Machine-learning estimates, not calculations

body-centered tetragonal In (101) deposited on tetragonal Zr₃Te (110)
functional: surrogate r2SCAN+rVV10
work of separation per unit area: 3 J m-2

cubic Ir (100) deposited on chalcopyrite CuInTe₂ (001)
functional: surrogate r2SCAN+rVV10
remark: this method failed a lab check: work of separation
work of separation per unit area: 3.3 J m-2

half-Heusler HoNiSb (110) deposited on perovskite GdGaO₃ (001)
functional: surrogate r2SCAN+rVV10
work of separation per unit area: 1.6 J m-2

cubic PtSn₂ (111) deposited on rhombohedral RbTbS₂ (101̄4)
functional: surrogate r2SCAN+rVV10
remark: this method failed a lab check: work of separation
work of separation per unit area: 0.5 J m-2